Properties predicted by machine learning (not calculations).

With ML-r2SCAN+U, we obtain for AcNiReO6 [P312] a hole mass of 3.9 m_e. With ML-HSE06 + spin-orbit coupling, we obtain for a Ga0.5625In0.4375As/Zn0.4375Cd0.0625Mg0.5Se heterostructure, pseudomorphic on Zn0.625Cd0.375Se(001) (remark: this method failed a lab check) a hole barrier from the first layer into the second of 1.36 eV. Calculations on Zr2Ni2IrPtAl2 [P-4m2] with ML-r2SCAN yield a plasma frequency of 3.63 eV. Calculations on Sn on the In site (Sn_{In}) in ordered AgIn0.5Ga0.5Te2 [I-4] with ML-DD-RSH-CAM (remark: further charges may be stable) yield a transition level above valence band (0/-1) of 1.28 eV. With ML-PBEsol, we obtain for ScPr2N3 [P-3m1] a resistivity at 300 K of 72 μΩ cm. With ML-r2SCAN, we obtain for a largely disordered IrRu electrode on a-HfO2, with 7 interfacial O atoms per nm² (remark: a learned potential made the glass) a unrelaxed work of separation of 1.78 J/m². With ML-r2SCAN, we obtain for Zr2ReCo [Fm-3m] a shear modulus of 79 GPa. Calculations on Pm-3m YB6(110) on Cc Cu2SiS3(010) with ML-r2SCAN+rVV10 (remark: this method failed a lab check) yield a work of separation of 1.57 J/m². With ML-r2SCAN, we obtain for a neutral missing Sm atom (V_{Sm}) in SrSmErFeSe5 [P2_1/m] (Sm-rich regime) a formation energy of 6.37 eV. With an ML model of the study of adsorption in HSE06 (starting from r2SCAN's structures), we obtain for the (121) surface of La5Pb4 [Pnma] an adsorption energy of O by HSE06 of -3.03 eV. Calculations on K2Mg3H8 [C2/m] with ML-r2SCAN yield an estimated band gap of 3.89 eV. With ML-r2SCAN, we obtain for MgRhSi [Pnma] an estimated band gap of 0.00 eV. With ML-HSE06, we obtain for SrLaTaO5 [C2/c] an estimated band gap of 5.13 eV. Calculations on AcLaBe3Cd3Si6N14 [Pmm2] with ML-r2SCAN yield a shear modulus of 100 GPa. Calculations on LiBeSb [P6_3mc] with ML-r2SCAN yield a hole mass of 0.260 m_e. With ML-HSE06, we obtain for CuSi23O48 [P1] an electronic permittivity of 2.43. Calculations on the ZrTe2(0001)/c-BN(100) interface with ML-r2SCAN+rVV10 (remark: this method failed a lab check) yield a work of separation of 0.38 J/m². With ML-r2SCAN with HSE06's shift, we obtain for melt-quenched amorphous Sb0.53Se0.24Te0.23 (remark: a learned potential made the glass; this method failed a lab check) an estimated Tauc gap of 0.57 eV. With ML-r2SCAN+rVV10, we obtain for a bilayer of AlO(OH) (remark: this method failed a lab check) a work of separation of 0.931 J/m². With ML-r2SCAN, we obtain for melt-quenched amorphous Co0.57B0.43 (remark: a learned potential made the glass) a formation energy of -0.04 eV/atom. With ML-r2SCAN, we obtain for the (0001) face of HoCuGe [P6_3/mmc] a work function of 2.35 eV. Calculations on LaYZrFeSn4 [Cm] with ML-r2SCAN yield a plasma frequency of 2.01 eV. Calculations on an a-Y0.8Sc0.2Se1.5 gate dielectric on GaN with ML-r2SCAN with hybrid band edges (remark: a learned potential made the glass; this method failed a lab check) yield an electron barrier of 0.98 eV. With ML-r2SCAN, we obtain for the (11-20) face of Fe6Ir2C [P-3m1] a surface energy of 2.30 J/m2. With ML-PBE0, we obtain for Zr7W(P2O7)8 [P-1] an estimated band gap of 2.82 eV. Calculations on the (101) surface of Ca8AgAu2 [Cm] with ML-RPBE yield an adsorption energy of O by RPBE of -2.72 eV. With ML-r2SCAN+rVV10, we obtain for melt-quenched amorphous ZrHfSiOx (Zr:Hf:Si = 64:28:8) (remark: a learned potential made the glass) a formation energy of -3.63 eV/atom. Calculations on amorphous Hf64Ta23Zr13 oxide with ML-r2SCAN (remark: a learned potential made the glass) yield a static dielectric constant of 19.8. With ML-HSE06, we obtain for Pb3Ti2O7 [Imm2] an estimated band gap of 3.21 eV. With ML-r2SCAN, we obtain for the thulium–copper anti-site defect pair in BaTmCuS3 [P2_1/m, #11] (charge: 0) an energy to exchange two nearby atoms of 3.14 eV. Calculations on a VS2 contact to single-layer MoSSe (Se side down) with ML-r2SCAN+rVV10 with HSE06 band edges (remark: this method failed a lab check) yield an electron barrier of 1.66 eV. Calculations on a Ga0.25In0.75P/In0.3125Ga0.6875As0.3125Sb0.6875 heterostructure, pseudomorphic on AlAs0.25Sb0.75(001) with ML-HSE06 + spin-orbit coupling (remark: this method failed a lab check) yield a hole barrier from the first layer into the second of -0.72 eV.